amorphous Sb16Se53S31 by an ML model of a learned potential → ρ 3.99 g cm⁻³
amorphous Mg37Si36Ta22Al5 oxide by an ML model of a learned potential → ρ 4.07 g cm⁻³
non-crystalline GeSiTeSe (atomic ratio Ge:Si:Te:Se = 4:25:17:54) by an ML model of a learned potential → ρ 3.55 g cm⁻³
non-crystalline SiSeS (atomic ratio Si:Se:S = 25:18:57) by an ML model of a learned potential → ρ 2.07 g cm⁻³
non-crystalline GaGeAsTeSe (atomic ratio Ga:Ge:As:Te:Se = 10:9:10:26:45) by an ML model of a learned potential → ρ 4.72 g cm⁻³
non-crystalline GaAsTeSeS (atomic ratio Ga:As:Te:Se:S = 27:4:15:23:31) by an ML model of a learned potential → ρ 4.18 g cm⁻³
non-crystalline Si–Al–O–N (31 at.% Si, 7.7 at.% Al, 36.8 at.% O and 24.5 at.% N) by an ML model of a learned potential → ρ 2.70 g cm⁻³
non-crystalline SiSeS (atomic ratio Si:Se:S = 13:77:10) by an ML model of a learned potential → ρ 3.49 g cm⁻³
non-crystalline Si–Sc–O–N (26.1 at.% Si, 10.1 at.% Sc, 56.8 at.% O and 7 at.% N) by an ML model of a learned potential → ρ 2.68 g cm⁻³
non-crystalline GaSiAsS (atomic ratio Ga:Si:As:S = 63:10:16:11) by an ML model of a learned potential → ρ 4.49 g cm⁻³
amorphous Si18Se53Te29 by an ML model of a learned potential → ρ 4.10 g cm⁻³
amorphous Ga47Sb40Ti13 oxide by an ML model of a learned potential → ρ 4.45 g cm⁻³
non-crystalline Y–Si–O (30.8 at.% Y, 7.7 at.% Si and 61.5 at.% O) by an ML model of a learned potential → ρ 4.67 g cm⁻³
non-crystalline Al–Ge–Y–O–N (22 at.% Al, 13.8 at.% Ge, 4.9 at.% Y, 42.1 at.% O and 17.2 at.% N) by an ML model of a learned potential → ρ 3.72 g cm⁻³
non-crystalline Al–Si–Sc–O (18.2 at.% Al, 10.2 at.% Si, 9.5 at.% Sc and 62 at.% O) by an ML model of a learned potential → ρ 2.91 g cm⁻³
non-crystalline GeSiTeSe (atomic ratio Ge:Si:Te:Se = 19:41:30:10) by an ML model of a learned potential → ρ 4.22 g cm⁻³
amorphous La60Si40 oxynitride with 40% N by an ML model of a learned potential → ρ 5.22 g cm⁻³
non-crystalline Si–Y–O–N (31.1 at.% Si, 6.8 at.% Y, 41.6 at.% O and 20.5 at.% N) by an ML model of a learned potential → ρ 3.10 g cm⁻³
non-crystalline GaSbTe (atomic ratio Ga:Sb:Te = 6:6:88) by an ML model of a learned potential → ρ 5.83 g cm⁻³
amorphous As32Ge11Se57 by an ML model of a learned potential → ρ 4.14 g cm⁻³
non-crystalline GeSiAsSeS (atomic ratio Ge:Si:As:Se:S = 20:7:21:39:13) by an ML model of a learned potential → ρ 3.83 g cm⁻³
non-crystalline Si–Al–Y–O–N (25.6 at.% Si, 8.3 at.% Al, 3.8 at.% Y, 48.7 at.% O and 13.7 at.% N) by an ML model of a learned potential → ρ 2.86 g cm⁻³
non-crystalline Al–Si–O–N (22.1 at.% Al, 18.8 at.% Si, 35.4 at.% O and 23.6 at.% N) by an ML model of a learned potential → ρ 2.85 g cm⁻³
non-crystalline GaSiS (atomic ratio Ga:Si:S = 9:22:69) by an ML model of a learned potential → ρ 1.93 g cm⁻³
non-crystalline Si–Y–Al–O (23.6 at.% Si, 8.8 at.% Y, 2.8 at.% Al and 64.7 at.% O) by an ML model of a learned potential → ρ 2.98 g cm⁻³
non-crystalline Al–Si–O–N (24.4 at.% Al, 15.6 at.% Si, 44.4 at.% O and 15.6 at.% N) by an ML model of a learned potential → ρ 2.81 g cm⁻³
non-crystalline GaGeSe (atomic ratio Ga:Ge:Se = 19:4:77) by an ML model of a learned potential → ρ 4.33 g cm⁻³
non-crystalline AlGeAsSeS (atomic ratio Al:Ge:As:Se:S = 9:28:14:36:13) by an ML model of a learned potential → ρ 4.14 g cm⁻³
amorphous Ge18Si11S71 by an ML model of a learned potential → ρ 2.02 g cm⁻³
non-crystalline GaSiS (atomic ratio Ga:Si:S = 5:39:56) by an ML model of a learned potential → ρ 1.96 g cm⁻³
non-crystalline Al–Si–La–O (16.5 at.% Al, 16.2 at.% Si, 4 at.% La and 63.2 at.% O) by an ML model of a learned potential → ρ 2.99 g cm⁻³
amorphous Ge50Sb11Se39 by an ML model of a learned potential → ρ 4.86 g cm⁻³